Machine-learning estimates, not calculations

Within estimated r²SCAN+rVV10, orthorhombic Zr3AlN(001) covered by orthorhombic W2C(101) is found to have a work of interfacial separation of 4.53 J/m2.

Within estimated r²SCAN+rVV10, an Os(0001) coating on CaCO3(10−14) (remark: this method failed a lab check: a work of adhesion's change between two substrates) is found to have a work of separation (WoS) of 0.9 J/m2.

Within estimated r²SCAN+rVV10, cubic SrSe(100) covered by cubic K2SnCl6(100) is found to have a work of interfacial separation of 0.23 J/m2.

pyrochlore Bi2Ru2O7(111) covered by monoclinic Ir4Si5(10-1) was studied in estimated r²SCAN+rVV10, where its work of interfacial separation equals 2.55 J/m2.

hexagonal PbI2(0001) covered by hexagonal Ti(0001) was studied in estimated r²SCAN+rVV10 (remark: this method failed a lab check: work of separation), where its work of interfacial separation equals 1.49 J/m2.

Within estimated r²SCAN+rVV10, Fm-3m ZrO2(110) on Fm-3m NaBr(110) is found to have a work of interfacial separation of 0.52 J/m2.

Within estimated r²SCAN+rVV10, tetragonal ZrO2(100) covered by hexagonal V2AlC(10-10) (remark: this method failed a lab check: work of separation) is found to have a work of interfacial separation of 1.11 J/m2.

Within estimated r²SCAN+rVV10, Pnnm NiSb2(101) on P63/mmc C(0001) is found to have a work of interfacial separation of 0.32 J/m2.

orthorhombic PdF4(100) covered by tetragonal ZnF2(101) was studied in estimated r²SCAN+rVV10, where its work of interfacial separation equals 1.21 J/m2.

Within estimated r²SCAN+rVV10, β-YSF(0001) covered by cubic SrTl(100) (remark: this method failed a lab check: work of separation) is found to have a work of interfacial separation of 1.21 J/m2.

Within estimated r²SCAN+rVV10, a Ce(111) coating on Sr-ended SrMoO3(001) (remark: this method has passed no lab check, and failed one on pairs that react) is found to have a work of separation (WoS) of 1.78 J/m2.

Within estimated r²SCAN+rVV10, tetragonal KInTe2(100) covered by cubic MgAg(110) (remark: this method failed a lab check: work of separation) is found to have a work of interfacial separation of 0.67 J/m2.

Within estimated r²SCAN+rVV10, α-Pt2Si(100) covered by anti-ThCr2Si2-type La2BiO2(103) is found to have a work of interfacial separation of 1.71 J/m2.

cubic CoSi(110) covered by tetragonal CoPt(001) was studied in estimated r²SCAN+rVV10, where its work of interfacial separation equals 3.93 J/m2.

enargite Cu3AsS4(010) covered by hexagonal Re(10-10) was studied in estimated r²SCAN+rVV10 (remark: this method failed a lab check: work of separation), where its work of interfacial separation equals 3.28 J/m2.

cuprite Cu2O(110) covered by cubic V3Sn(110) was studied in estimated r²SCAN+rVV10 (remark: this method failed a lab check: work of separation), where its work of interfacial separation equals 4.31 J/m2.

Within estimated r²SCAN+rVV10, cubic Mo3Ga(100) covered by orthorhombic ScGe2(010) is found to have a work of interfacial separation of 3.78 J/m2.

Within estimated r²SCAN+rVV10, Ruddlesden-Popper Ba2ZrS4(110) covered by orthorhombic Pd7Se4(010) (remark: this method failed a lab check: work of separation) is found to have a work of interfacial separation of 1.17 J/m2.

Within estimated r²SCAN+rVV10, chalcopyrite ZnSnSb2(110) covered by tetragonal Ni3P(110) (remark: this method failed a lab check: work of separation) is found to have a work of interfacial separation of 1.47 J/m2.

Within estimated r²SCAN+rVV10, trigonal Ni2In3(0001) covered by cubic LiZn(111) is found to have a work of interfacial separation of 2.32 J/m2.

Within estimated r²SCAN+rVV10, cubic YB12(111) covered by C15 NdMg2(111) is found to have a work of interfacial separation of 3.62 J/m2.

Within estimated r²SCAN+rVV10, rhombohedral SrSn2As2(0001) covered by cubic PdCu3(110) is found to have a work of interfacial separation of 1.77 J/m2.

Within estimated r²SCAN+rVV10, L12 CuAu3(111) covered by hexagonal WC(10-10) is found to have a work of interfacial separation of 2.5 J/m2.

Within estimated r²SCAN+rVV10, a Cd(0001) coating on YB6(111) (remark: this method has passed no lab check, and failed one on pairs that react) is found to have a work of separation (WoS) of 0.9 J/m2.